Machine-learning estimates, not calculations

[ML-predicted r2SCAN+rVV10] hexagonal Hf(0001) deposited on NiAs-type RhTe(10-10): work of separation = 3.3 J/m^2
[ML-predicted r2SCAN+rVV10] Cmcm TiSi2(001) on Cmc21 MoP2(010): work of separation = 1.8 J/m^2